CaMn₂Fe₄O₁₁ (Cc)
functional: ML-r2SCAN+U
valence-band separation E_v1 − E_v2 within the VBM spin channel: 0.017 eV

Cs₂KPuCl₆ (I-4m2)
functional: ML-r2SCAN+U
valence-band separation E_v1 − E_v2 within the VBM spin channel: 0.319 eV

Na₃VP₃O₉N (P1)
functional: ML-r2SCAN+U
valence-band separation E_v1 − E_v2 within the VBM spin channel: 0.090 eV

Cu5ZnGe6O18 (P2/m)
functional: ML-r2SCAN
valence-band separation E_v1 − E_v2 within the VBM spin channel: 0.005 eV

AgPdCrO₄ (Pnma)
functional: ML-r2SCAN+U
valence-band separation E_v1 − E_v2 within the VBM spin channel: 0.002 eV

Sr₂MnTaO₆ (C2/m)
functional: ML-r2SCAN+U
valence-band separation E_v1 − E_v2 within the VBM spin channel: 1.137 eV

MnInGaS₄ (P-6m2)
functional: ML-r2SCAN
valence-band separation E_v1 − E_v2 within the VBM spin channel: 0.049 eV

ScAlMo₂S₄O₄ (P2/c)
functional: ML-r2SCAN+U
valence-band separation E_v1 − E_v2 within the VBM spin channel: 0.008 eV

PuNb₃Te₂PbI₉O₁₁ (P2₁/c)
functional: ML-r2SCAN+rVV10
valence-band separation E_v1 − E_v2 within the VBM spin channel: 0.022 eV

Cr₃W₂O₁₀ (P4₂nm)
functional: ML-r2SCAN+U
valence-band separation E_v1 − E_v2 within the VBM spin channel: 0.025 eV

GdYBr₃ (C2/m)
functional: ML-r2SCAN+rVV10
valence-band separation E_v1 − E_v2 within the VBM spin channel: 0.069 eV

C12H9N2O5PV (P21/m)
functional: ML-r2SCAN+rVV10
valence-band separation E_v1 − E_v2 within the VBM spin channel: 0.007 eV

Rb₇Gd₇Ga₂C₇O₂₂F₁₈ (P2₁/c)
functional: ML-r2SCAN
valence-band separation E_v1 − E_v2 within the VBM spin channel: 0.000 eV

BiPuCl6 (C2/m)
functional: ML-r2SCAN+rVV10
valence-band separation E_v1 − E_v2 within the VBM spin channel: 0.145 eV

Ca₃MnTiO₇ (I4mm)
functional: ML-r2SCAN+U
valence-band separation E_v1 − E_v2 within the VBM spin channel: 0.034 eV

LiCr₃O₈ (Amm2)
functional: ML-r2SCAN+U
valence-band separation E_v1 − E_v2 within the VBM spin channel: 0.016 eV

CaAl₂₀VCr₆O₃₈ (C2/c)
functional: ML-r2SCAN+U
valence-band separation E_v1 − E_v2 within the VBM spin channel: 0.010 eV

NiIrF₆ (P-31c)
functional: ML-r2SCAN+U
valence-band separation E_v1 − E_v2 within the VBM spin channel: 0.000 eV

NiYCrO₄ (Imma)
functional: ML-r2SCAN+U
valence-band separation E_v1 − E_v2 within the VBM spin channel: 0.040 eV

Sr₂MnHfO₆ (Fm-3m)
functional: ML-r2SCAN+U
valence-band separation E_v1 − E_v2 within the VBM spin channel: 0.004 eV

Mn23O25 (P-1)
functional: ML-r2SCAN+U
valence-band separation E_v1 − E_v2 within the VBM spin channel: 0.022 eV

BaCu(PO₄)F (P2₁2₁2₁)
functional: ML-r2SCAN
valence-band separation E_v1 − E_v2 within the VBM spin channel: 0.001 eV

MnTcW2O8 (Cmcm)
functional: ML-r2SCAN+U
valence-band separation E_v1 − E_v2 within the VBM spin channel: 0.207 eV

Cs4EuMg3Cl12 (R-3m)
functional: ML-r2SCAN
valence-band separation E_v1 − E_v2 within the VBM spin channel: 0.003 eV